Estimates, from a fitted model

ML-estimated direct energy gap [eV]
Rb2AgBiBr5.4I0.6: 2.59
Be2EuP2: 1.61
Ta0.5Hf0.29N0.71O1.5: 3.12
Sn3P3Ir: 1.08
Mo0.97Bi0.03S2: 1.73
IrGe3P3: 1.61
lanthanum barium copper selenide LaBaCuSe3: 2.20
nickel tin oxide Ni6SnO8: 3.44
strontium titanium manganese oxide SrTi4Mn3O12: 2.43
beryllium zinc selenide BeZnSe2: 3.71
In2SnSe5: 1.61
SnS0.91Se0.09: 1.25
MoNF: 2.14
Ta0.5Hf0.71N0.5O1.29: 1.64
GaAs0.99Bi0.01: 1.42
Yb2CaAl2O7: 3.23
Ge0.72Sn0.28S: 1.44
La1.17Bi0.83S3: 1.61
Ni4SeO3 [#62]: 1.99
PbTe2BiO8: 3.51
In0.029Ge0.971S: 1.55
Lu3BrO4: 5.85
lanthanum bismuth sulfide La1.71Bi0.29S3: 2.08
iron gallium oxide Fe1.2Ga0.8O3: 2.64
Cs1.96K0.04RuCl6: 1.48
C2O3: 4.94
strontium calcium manganese oxide Sr1.9Ca0.1MnO4: 2.17
molybdenum neodymium sulfide Mo0.92Nd0.08S2: 1.43
Sn2SeS: 1.13
SrTm0.9In0.1CuSe3: 2.26
sodium zinc arsenide Na4ZnAs2: 1.63
Sn0.98Al0.02S: 1.31